Learned estimates of DFT results for known or invented materials (not calculations).

UK3Te4 (P2/c) | ML-r2SCAN and r2SCAN+rVV10 | highest polar LO phonon frequency: 178 cm^-1
BeSiAs2 (Pmc21) | ML-r2SCAN | highest polar LO phonon frequency: 562 cm^-1
BaH2 (Pa-3) | ML-r2SCAN | highest polar LO phonon frequency: 1025 cm^-1
AlCo2Ta2H (I-42d) | ML-r2SCAN | highest polar LO phonon frequency: 1024 cm^-1
C8H12FeK2Se12 (R-3) | ML-r2SCAN and r2SCAN+rVV10 | highest polar LO phonon frequency: 2883 cm^-1
ScNaSe2 (R-3m) | ML-r2SCAN and r2SCAN+rVV10 | highest polar LO phonon frequency: 304 cm^-1
MgFeF5 (C2/c) | ML-r2SCAN+U and HSE06 | highest polar LO phonon frequency: 707 cm^-1
RaAl2B2O7 (Cmcm) | ML-r2SCAN | highest polar LO phonon frequency: 1460 cm^-1
C6H15IN3NaO3 (P31c) | ML-r2SCAN and r2SCAN+rVV10 | highest polar LO phonon frequency: 3407 cm^-1
HgCa2SbP (P21/m) | ML-r2SCAN+rVV10 and r2SCAN | highest polar LO phonon frequency: 354 cm^-1
MnUNa2B2O8 (C2) | ML-r2SCAN | highest polar LO phonon frequency: 1363 cm^-1
In2Ag2Se3S (C2) | ML-r2SCAN | highest polar LO phonon frequency: 318 cm^-1
Ag6Cd3P10S21 (Amm2) | ML-r2SCAN+rVV10 and r2SCAN | highest polar LO phonon frequency: 584 cm^-1
Rb3Ni2Cl7 (I4/mmm) | ML-r2SCAN+rVV10 and r2SCAN | highest polar LO phonon frequency: 291 cm^-1
Mo3MnS8 (P-6m2) | ML-r2SCAN+rVV10 and r2SCAN | highest polar LO phonon frequency: 464 cm^-1
IrYBa3O6 (R3) | ML-r2SCAN | highest polar LO phonon frequency: 580 cm^-1